Values estimated by a neural network for materials that may not exist (not calculations).

compound, symmetry, functional, K_0 [GPa]
cubic Ca3In2Si3C12, Ia-3d, ML-r2SCAN, 154
Mn3Sn2Pd, P-3m1, ML-r2SCAN, 82